Output of a DFT surrogate

crystal & symmetry & theory & refractive index at 589 nm (along c) \\
\hline
Sn$_3$ZrF$_{10}$ & Cmcm & ML-r²SCAN shifted to the HSE06 gap & 1.80 \\
MgLu$_2$S$_4$ & Pnma & ML-r²SCAN+rVV10 shifted to the HSE06 gap & 2.35 \\
TaUKO$_6$ & Imma & ML-r²SCAN shifted to the HSE06 gap & 2.03 \\
CrCaMg$_{14}$O$_{16}$ & Pmmm & ML-r²SCAN+U shifted to the HSE06 gap & 1.76 \\
KCsP$_2$S$_3$O$_3$ & Immm & ML-r²SCAN shifted to the HSE06 gap & 1.80 \\
Ti$_2$FeBa$_4$O$_{10}$ & Cmce & ML-r²SCAN+U shifted to the HSE06 gap & 2.18 \\
Zn$_5$As$_2$Au$_3$F$_{30}$ & P2$_1$ & ML-r²SCAN shifted to the HSE06 gap & 1.67 \\
CsErVSe6 & P312 & ML-r²SCAN+U+rVV10 shifted to the HSE06 gap & 2.54 \\
Pd$_3$Rb$_2$Se$_4$ & Fmmm & ML-r²SCAN shifted to the HSE06 gap & 3.40 \\
palladium(IV) oxide & P6$_3$mc & ML-r²SCAN+U+rVV10 shifted to the HSE06 gap & 2.61 \\
Au$_2$CaSe$_2$ & I4$_1$/amd & ML-r²SCAN+rVV10 shifted to the HSE06 gap & 3.07 \\
SnCl2 & I4/mmm & ML-r²SCAN shifted to the HSE06 gap+SOC & 2.39 \\
BaVFeO6 & P-31c & ML-r²SCAN shifted to the HSE06 gap & 2.45 \\
In$_2$GdO$_4$Br & P4/mmm & ML-r²SCAN shifted to the HSE06 gap & 2.06 \\
Ba3Mn3ZnO8 & Imm2 & ML-r²SCAN+U shifted to the HSE06 gap & 2.31 \\
PbRb$_2$SiO$_4$ & Pmmn & ML-r²SCAN shifted to the HSE06 gap & 1.82 \\